# Learned estimates of DFT results for known or invented materials (not simulated directly)

Formula & Symmetry & Case & Method & Barrier height for migration [eV] \\
\hline
monoclinic Rb$_{2}$Sb$_{2}$(SeO$_{3}$)$_{3}$F$_{2}$ & Cm & F diffusing interstitially, ion charge: -1, path: the easiest & ML-r2SCAN on a learned potential's paths & 0.4 \\
V5Si3 & P63/mcm & V migration by the vacancy mechanism, path: the easiest & ML-r2SCAN on a learned potential's paths & 1.4 \\
Sm7Mo7O30 & P-1 & Mo migration by the vacancy mechanism, charge: 2, path: the easiest & ML-r2SCAN+U on a learned potential's paths & 2.5 \\
Ag3Sn4 & C2/m & Ag migration by the vacancy mechanism, path: the easiest & ML-r2SCAN on a learned potential's paths & 0.5 \\
monoclinic DyTiO$_{3}$Cl & C2/m & O vacancy diffusion, ion charge: -2, path: the easiest & ML-r2SCAN on a learned potential's paths & 0.5 \\
Mg8TeSe7 & F-43m & Mg migration by the vacancy mechanism, charge: 2, path: the easiest & ML-r2SCAN on a learned potential's paths & 0.8 \\
orthorhombic Hf$_{3}$N$_{4}$ & Pnma & N vacancy diffusion, ion charge: -3, path: the easiest & ML-r2SCAN on a learned potential's paths & 1.7 \\
Na2Li6LaSi3Au4O16 & R3 & Li migration by the interstitial mechanism, charge: 2, path: the easiest & ML-r2SCAN+rVV10 on a learned potential's paths & 0.5 \\
orthorhombic BaAuNi & Pnma & Ni vacancy diffusion, path: the easiest & ML-r2SCAN on a learned potential's paths & 1.3 \\
tetragonal La$_{2}$NiO$_{4}$ & I4/mmm & Ni diffusing interstitially, ion charge: 1, path: the easiest & ML-HSE06 on a learned potential's paths & 1.8 \\
tetragonal SrCu$_{2}$O$_{4}$ & I4$_{1}$/a & O vacancy diffusion, ion charge: -2, path: the easiest & ML-r2SCAN on a learned potential's paths & 1.3 \\
Ag3Pd3GaO8 & C2/m & O migration by the vacancy mechanism, path: the easiest & ML-r2SCAN on a learned potential's paths & 1.2 \\
monoclinic Y$_{2}$Ti$_{2}$N$_{3}$ & C2/m & N diffusing interstitially, path: the easiest & ML-r2SCAN on a learned potential's paths & 1.3 \\
tetragonal Y$_{3}$Au$_{4}$ & P4/mnc & Y vacancy diffusion, path: the easiest & ML-r2SCAN on a learned potential's paths & 1.0 \\
Co2GeO4 & Pnma & Co migration by the vacancy mechanism, charge: 2, path: the easiest & ML-HSE06 on a learned potential's paths & 0.7 \\
PbGeO3 & P4mm & Pb migration by the vacancy mechanism, charge: 2, path: the easiest & ML-r2SCAN on a learned potential's paths & 2.6 \\
chalcopyrite BeGeP$_{2}$ & - & Be diffusing interstitially, ion charge: 2, path: the easiest & ML-HSE06 on a learned potential's paths & 0.6 \\
hexagonal EuAl$_{2}$P$_{2}$ & P6$_{3}$/mmc & Al diffusing interstitially, path: the easiest & ML-r2SCAN+rVV10 on a learned potential's paths & 0.8 \\
hexagonal YTe & P6$_{3}$/mmc & Y diffusing interstitially, path: the easiest & ML-r2SCAN on a learned potential's paths & 1.0 \\
CaGa2O4 & P21/m & Ca migration by the vacancy mechanism, charge: 2, path: the easiest & ML-r2SCAN on a learned potential's paths & 1.2 \\
tetragonal Ba$_{2}$MnO$_{4}$ & I4$_{1}$/acd & O diffusing interstitially, path: the easiest & ML-r2SCAN+U on a learned potential's paths & 1.0 \\
tetragonal Li$_{9}$Bi$_{2}$P$_{3}$O$_{15}$ & I-42m & Li vacancy diffusion, ion charge: 1, path: the easiest & ML-r2SCAN on a learned potential's paths & 0.7 \\
K4CdBi2 & R-3m & Cd migration by the interstitial mechanism, charge: 3, path: the easiest & ML-r2SCAN+rVV10 on a learned potential's paths & 0.4 \\
MgCdS2 & R3m & Mg migration by the vacancy mechanism, charge: 2, path: the easiest & ML-r2SCAN+rVV10 on a learned potential's paths & 1.0 \\